Predictions of a model fitted to DFT for possibly hypothetical materials (not first-principles results):

[ML-HSE] rubidium nickel chromium fluoride (Rb2Ni3CrF12) in C2/m: estimated band gap = 1.5 eV
[ML-HSE] Ga6ScLu2SbO15 in R-3: estimated band gap = 3.5 eV
[ML-HSE] C13H22O4 in P-1: estimated band gap = 6.0 eV
[ML-HSE] titanium zinc gallium nitride (Ti3Zn3GaN7) in P-1: estimated band gap = 2.8 eV
[ML-DD-RSH-CAM with spin-orbit coupling] MgBe4I10 in C2/m: estimated band gap = 5.5 eV
[ML-HSE] K3RuO3 in P42/mnm: estimated band gap = 2.7 eV
[ML-HSE] C32H22Br2P2O4Pd in P-1: estimated band gap = 3.4 eV
[ML-HSE] Nb2SiS in Pmm2: estimated band gap = 0.0 eV
[ML-HSE] barium strontium beryllium boride (BaSr3Be4B4) in P-3m1: estimated band gap = 0.0 eV
[ML-HSE] CaSc7As7O32S in I222: estimated band gap = 5.8 eV
[ML-HSE] Ru2I3Cl3 in Pm: estimated band gap = 0.8 eV
[ML-HSE] KTl2Be3Cl9 in R-3m: estimated band gap = 5.8 eV